ML estimates for known or invented materials

When a body-centered cubic Na (100)/face-centered cubic Au (111) junction is calculated with ML-r2SCAN+rVV10 (remark: this method failed a lab check), the work of interfacial separation is 1.58 J/m².
When P-3m1 CaZn2As2(0001) on Im-3m W(111) is calculated with ML-r2SCAN+rVV10 (remark: this method failed a lab check), the work of interfacial separation is 2.98 J/m².